Neural-network predictions for possibly hypothetical materials

Calculations on a neutral K-site vacancy in ZnV<sub>2</sub>K<sub>2</sub>As<sub>8</sub>O<sub>27</sub> (P2<sub>1</sub>2<sub>1</sub>2<sub>1</sub>) (under potassium-rich conditions) with ML-r2SCAN yield a formation energy of 6.21 eV.
Calculations on a neutral O-site vacancy in SnP<sub>4</sub>O<sub>11</sub> (P-4m2) (under oxygen-rich conditions) with ML-r2SCAN+U yield a formation energy of 3.55 eV.
With ML-r2SCAN, we obtain for a neutral Ca-site vacancy in Ir<sub>2</sub>Ca<sub>3</sub>Se<sub>7</sub> (Cmc2<sub>1</sub>) (under calcium-rich conditions) a formation energy of 5.22 eV.
Calculations on a neutral O vacancy in Sr2SiO4 (Cmce) (O-rich) with ML-r2SCAN yield a formation energy of 6.42 eV.
Calculations on a neutral C-site vacancy in Hf<sub>2</sub>ScCdC<sub>2</sub> (P6<sub>3</sub>/mmc) (under carbon-rich conditions) with ML-LDA yield a formation energy of 3.15 eV.
Calculations on a neutral Sc-site vacancy in Sn<sub>2</sub>Sc<sub>7</sub>Te<sub>2</sub> (Imm2) (under scandium-rich conditions) with ML-r2SCAN yield a formation energy of 0.97 eV.
Calculations on a neutral Al vacancy in AlC2P (P-4m2) (Al-rich) with ML-r2SCAN yield a formation energy of 5.71 eV.
With ML-r2SCAN+rVV10, we obtain for a neutral P vacancy in IrPTe3 (P21/c) (P-rich) a formation energy of 1.33 eV.